Machine-learning estimates, not calculations

At the surrogate r²SCAN+rVV10 level, TaSi2(0001) with an YCu5(0001) overlayer shows a work of separation of 4.4 J m⁻².
According to surrogate r²SCAN+rVV10, Bi(0001) on AlF3(01−12) (rhombohedral trifluoride structure) (remark: this method failed a lab check: a work of adhesion's change between two substrates) has a work of separation of 0.2 J m⁻².
At the surrogate r²SCAN+rVV10 level, Pm-3m RuAl(100) on P6322 Ni3N(0001) shows a work of separation of 4.5 J m⁻².
At the surrogate r²SCAN+rVV10 level, PbTe(110) with a GeSe(001) overlayer shows a work of separation of 0.4 J m⁻².
According to surrogate r²SCAN+rVV10, Ca(100) with a TaB2(10-12) overlayer has a work of separation of 2.4 J m⁻².
At the surrogate r²SCAN+rVV10 level, MgCN2(11-20) with a ZrGe(010) overlayer (remark: this method failed a lab check: work of separation) shows a work of separation of 1.2 J m⁻².
At the surrogate r²SCAN+rVV10 level, GaSb(110) with a CaTiO3(001) overlayer shows a work of separation of 0.4 J m⁻².
According to surrogate r²SCAN+rVV10, Ir2Si(001) with a ScAs(100) overlayer has a work of separation of 2.4 J m⁻².
According to surrogate r²SCAN+rVV10, LuPO4(100) with a MoSe2(0001) overlayer has a work of separation of 0.4 J m⁻².
At the surrogate r²SCAN+rVV10 level, Fm-3m YB12(110) on Fm-3m PbTe(110) (remark: this method failed a lab check: work of separation) shows a work of separation of 1.2 J m⁻².
According to surrogate r²SCAN+rVV10, C2/m TaTe2(20-1) on Ama2 Sr2SnS4(010) (remark: this method failed a lab check: work of separation) has a work of separation of 0.4 J m⁻².
At the surrogate r²SCAN+rVV10 level, AlB2-type YSi2(10-10) with an YAg(110) overlayer shows a work of separation of 2.2 J m⁻².
At the surrogate r²SCAN+rVV10 level, LaTaO4(100) with a Hf5Al3N(10-10) overlayer (remark: this method failed a lab check: work of separation) shows a work of separation of 1.2 J m⁻².
According to surrogate r²SCAN+rVV10, TaO2(110) with an YMg(111) overlayer has a work of separation of 2.3 J m⁻².
At the surrogate r²SCAN+rVV10 level, Fm-3m YH2(111) on Im-3m Li(111) shows a work of separation of 0.9 J m⁻².
According to surrogate r²SCAN+rVV10, ZrSiS(001) with a Dy(10-10) overlayer has a work of separation of 2 J m⁻².
According to surrogate r²SCAN+rVV10, Ca2SiO4(010) with a PdCu3(110) overlayer (remark: this method failed a lab check: work of separation) has a work of separation of 1.2 J m⁻².
According to surrogate r²SCAN+rVV10, NdOCl(001) with a NbC(100) overlayer (remark: this method failed a lab check: work of separation) has a work of separation of 0.4 J m⁻².
At the surrogate r²SCAN+rVV10 level, R-3m Bi(01-12) on Fm-3m TbN(100) (remark: this method failed a lab check: work of separation) shows a work of separation of 0.7 J m⁻².
At the surrogate r²SCAN+rVV10 level, InN(11-20) with a MgPSe3(0001) overlayer shows a work of separation of 0.4 J m⁻².
At the surrogate r²SCAN+rVV10 level, Immm V3B4(112) on R-3m Bi2Se3(0001) (remark: this method failed a lab check: work of separation) shows a work of separation of 1.1 J m⁻².
At the surrogate r²SCAN+rVV10 level, CdTe(100) with an Al(100) overlayer (remark: this method failed a lab check: work of separation) shows a work of separation of 0.9 J m⁻².
At the surrogate r²SCAN+rVV10 level, Sc2C(10-10) with a PtCoO2(0001) overlayer shows a work of separation of 4.8 J m⁻².
According to surrogate r²SCAN+rVV10, V(110) with a LaMg2(110) overlayer has a work of separation of 2.6 J m⁻².
According to surrogate r²SCAN+rVV10, Fm-3m Rb2Se(111) on Fdd2 PtF4(100) has a work of separation of 1.9 J m⁻².
According to surrogate r²SCAN+rVV10, Sn(100) with a TmAu(100) overlayer has a work of separation of 2.3 J m⁻².
According to surrogate r²SCAN+rVV10, Lu2Ti2O7(110) with a Nb5Te4(100) overlayer (remark: this method failed a lab check: work of separation) has a work of separation of 0.9 J m⁻².
According to surrogate r²SCAN+rVV10, FePt(001) with a Hf5Te4(110) overlayer has a work of separation of 2.2 J m⁻².
At the surrogate r²SCAN+rVV10 level, Nb3Au(111) with a Zr2Se(010) overlayer shows a work of separation of 3.3 J m⁻².
According to surrogate r²SCAN+rVV10, Pm-3m YPt3(110) on Fm-3m Rb2Se(110) (remark: this method failed a lab check: work of separation) has a work of separation of 1.5 J m⁻².
At the surrogate r²SCAN+rVV10 level, a Pt3Sn(111) coating on ReB2(11−20) (remark: this method has passed no lab check, and failed one on pairs that react) shows a work of separation of 3.9 J m⁻².
At the surrogate r²SCAN+rVV10 level, cubic ZnS(100) with a P(010) overlayer shows a work of separation of 0.4 J m⁻².